Q: What does ML-r2SCAN give for a neutral vacancy on the Bi sublattice (V_{Bi}) in Bi3TaO7 (space group No. 2) (μ_Bi at the Bi-rich limit)?
A: The formation enthalpy is 5.10 eV.

Task: estimate the ML-r2SCAN result for Y4GaPd6C2O9 (space group No. 5).
Answer: bulk modulus 146 GPa

Q: What does ML-r2SCAN give for BaIrO4 (space group P21) (remark: without LO-TO splitting)?
A: The ω_max(Γ) is 772 cm^-1.

Task: estimate the ML-r2SCAN result for AlGe4Pd15 (space group R3).
Answer: shear modulus 43.6 GPa